formula  space group  system  theory  remark  result
As40Sb10Se50 glass  -  -  ML-r²SCAN+D3  a learned potential made the glass  formation energy per atom -0.03 eV per atom
amorphous Ta61Bi18Zr12Ba9 oxide  -  -  ML-r²SCAN+rVV10  a learned potential made the glass  formation energy per atom -2.92 eV per atom
interface between Zr (0001) and B2O3 (01−11)  -  -  ML-r²SCAN+rVV10 with HSE06 band edges  -  n-type SBH 3.11 eV
Cs2HgO2 (101)/cubic ZrO2 (110)  -  -  ML-r²SCAN+rVV10  this method failed a lab check  work of interfacial separation 0.82 J m-2
Mg6Cu(100) surface  P-1  -  an ML model of the study of adsorption in HSE06 (starting from r²SCAN's structures)  -  Cl adsorption energy (HSE06) -2.04 eV
ordered In0.5Ga0.5Sb  P-4m2  Zn-for-In substitution (Zn_In)  an ML model of the study of a defect (r²SCAN+rVV10, against HSE06's band edges)  further charges may be stable  E_f(defect) at E_F = (E_V + E_C)/2 for the most favorable chemical potentials 0.01 eV
SrCl2 (strontium chloride)  Fm-3m  (110) face  ML-DFT (r2SCAN)  -  ionisation energy 6.96 eV
Ca2RhAu(001) surface  P21/m  -  ML-DFT (r2SCAN)  -  workfunction 2.45 eV